Output of a DFT surrogate (not first-principles results)

Calculations on monoclinic La3MgSc3Cr5 [Pm, #6] with ML-r²SCAN yield a resistivity times mean free path along best axis of 31.1 ×10⁻¹⁶ Ω m².

With ML-r²SCAN, we obtain for tetragonal ErPd4Cd2 [I4/mmm, #139] a resistivity times mean free path along best axis of 13.8 ×10⁻¹⁶ Ω m².

With ML-r²SCAN, we obtain for Co5Al3Ge2 [R-3m] a resistivity times mean free path along best axis of 13.0 ×10⁻¹⁶ Ω m².

Calculations on tetragonal La3V6Fe5Sn2Pd [P4bm, #100] with ML-r²SCAN yield a resistivity times mean free path along best axis of 19.3 ×10⁻¹⁶ Ω m².

Calculations on tetragonal Nb10V5Ga3W12 [P4/mmm, #123] with ML-r²SCAN yield a resistivity times mean free path along best axis of 8.8 ×10⁻¹⁶ Ω m².

With ML-r²SCAN, we obtain for hexagonal SrPdRh4 [P-6m2, #187] a resistivity times mean free path along best axis of 7.4 ×10⁻¹⁶ Ω m².

With ML-r²SCAN, we obtain for tetragonal CuAg4GePd4 [P4/nbm, #125] a resistivity times mean free path along best axis of 12.5 ×10⁻¹⁶ Ω m².

With ML-r²SCAN, we obtain for Ti5TaIn6 [Immm] a resistivity times mean free path along best axis of 17.7 ×10⁻¹⁶ Ω m².

Calculations on TiIrAuAl [Pmmm] with ML-r²SCAN yield a resistivity times mean free path along best axis of 9.1 ×10⁻¹⁶ Ω m².

Calculations on Ni3RhIr [P-1] with ML-r²SCAN yield a resistivity times mean free path along best axis of 7.9 ×10⁻¹⁶ Ω m².

Calculations on orthorhombic CuZnSn [Ama2, #40] with ML-r²SCAN yield a resistivity times mean free path along best axis of 9.6 ×10⁻¹⁶ Ω m².

With ML-r²SCAN, we obtain for Ti4RuCu [P4/mmm] a resistivity times mean free path along best axis of 11.1 ×10⁻¹⁶ Ω m².

With ML-r²SCAN, we obtain for monoclinic Sr4Cu2Al3 [C2/m, #12] a resistivity times mean free path along best axis of 19.5 ×10⁻¹⁶ Ω m².

Calculations on Mg4TiRh5 [P4/mmm] with ML-r²SCAN yield a resistivity times mean free path along best axis of 10.9 ×10⁻¹⁶ Ω m².

With ML-r²SCAN, we obtain for LaZn2CoSi [P-6] a resistivity times mean free path along best axis of 32.0 ×10⁻¹⁶ Ω m².

Calculations on tetragonal Ca3Zr2Zn21Cu12 [P4mm, #99] with ML-r²SCAN yield a resistivity times mean free path along best axis of 11.6 ×10⁻¹⁶ Ω m².